Values estimated by a neural network for real and hypothetical materials (not first-principles results).

- In2BiO2 [I4/mmm, tetragonal]: ML-r2SCAN permittivity at 633 nm (ε1) 2.3
- MnLaPtGa [F-43m]: ML-r2SCAN permittivity at 633 nm (ε1) -4.4
- Mn4AlSi4Sn [Cm]: ML-r2SCAN permittivity at 633 nm (ε1) 9.1
- Si4PtCo [I422, tetragonal]: ML-r2SCAN permittivity at 633 nm (ε1) 6.8
- Ni2PtSi4 [P-62m, hexagonal]: ML-r2SCAN permittivity at 633 nm (ε1) 3.6
- SrIn4Bi3Pd5Pt [R-3m]: ML-r2SCAN permittivity at 633 nm (ε1) -8.0
- Li2Sc2InGa [P-1, triclinic]: ML-r2SCAN permittivity at 633 nm (ε1) -1.9
- NpY2S3 [P-3m1, trigonal]: ML-r2SCAN permittivity at 633 nm (ε1) -5.8